At the ML-r²SCAN level, molybdenum containing dissolved mercury at 750 kelvin shows a ΔG_seg (bulk → GB) of -1.3 eV.
At the ML-r²SCAN level, cobalt containing dissolved bromine at 650 kelvin shows a ΔG_seg (bulk → GB) of -1.2 eV.
According to ML-r²SCAN, Se in hcp Co at 700 K has a ΔG_seg (bulk → GB) of -0.7 eV.
According to ML-r²SCAN, aluminum containing dissolved fluorine at 450 kelvin has a ΔG_seg (bulk → GB) of -0.8 eV.
At the ML-r²SCAN level, cobalt containing dissolved hydrogen at 500 kelvin shows a ΔG_seg (bulk → GB) of -0.2 eV.
According to ML-r²SCAN, silver containing dissolved chromium at 400 kelvin has a ΔG_seg (bulk → GB) of 0.0 eV.
According to ML-r²SCAN, aluminum containing dissolved lanthanum at 650 kelvin has a ΔG_seg (bulk → GB) of -1.8 eV.
At the ML-r²SCAN level, Ir in Ni at 750 K shows a ΔG_seg (bulk → GB) of -0.2 eV.